Estimates for ideal, clean interfaces

Within estimated r²SCAN+rVV10, Fd-3m NdMg2(111) on I4/mcm Zr2Ni(110) is found to have a work of separation (WoS) of 2.65 J m⁻².

Within estimated r²SCAN+rVV10, LaCuOSe(100) on top of Rb₂S₃(110) is found to have a work of separation (WoS) of 0.45 J m⁻².